# Learned estimates of DFT results (not first-principles results)

- Ru(0001)–ruthenium diboride-structured OsB₂(210) interface: ML-r2SCAN+rVV10 (remark: this method failed a lab check) W_sep 4.19 J m⁻²
- V3H8N10O [P-1]: ML-HSE estimated energy gap 2.31 eV
- RbNdSe₂ [R-3m, No. 166], rubidium monovacancy, in the growth environment that most promotes this defect: ML-r2SCAN+rVV10 with HSE06 band edges (remark: further charges may be stable) midgap formation energy 0.13 eV
- a-Si₀.₇Y₀.₂₃Ti₀.₀₇OxNy (N/(N+O) = 0.37): ML-r²SCAN (remark: a learned potential made the glass) estimated E_g (with band tails) 2.43 eV
- YAl₁₂(10-10) slab [P6₃/m, No. 176]: ML-r²SCAN workfunction 4.02 eV
- Ru₂AlSn [Fm-3m, No. 225]: ML-r²SCAN ΔH_f -0.42 eV atom⁻¹
- Hf₅Ga₃–Si(111) interface, with Pt segregation: ML-r2SCAN with HSE06 band edges (remark: this method failed a lab check) n-type Schottky barrier height 0.44 eV
- RuAl(110)–rock salt-structured SrO(110) interface: ML-r2SCAN+rVV10 (remark: this method failed a lab check) W_sep 1.54 J m⁻²